Bi as a dilute alloying solute in cubic elemental manganese [Fm-3m, No. 225] was studied in ML-r2SCAN, where its heat of solution ΔH_sol from the pure element equals 1.03 eV.

Within ML-r2SCAN, Al as a dilute alloying solute in columbium is found to have a heat of solution ΔH_sol from the pure element of -0.75 eV.

Within ML-r2SCAN, Hf as a dilute alloying solute in platinum is found to have a heat of solution ΔH_sol from the pure element of -4.50 eV.